Neural-network predictions for known or invented materials (not first-principles results).

At the ML-r²SCAN and r²SCAN+rVV10 level, trigonal W3Se2S4 in P3m1, no. 156 shows an αel of 31 Å³ per formula unit.
According to ML-HSE06, In2Pb2Ge2O7 in P-3 has an αel of 29 Å³ per formula unit.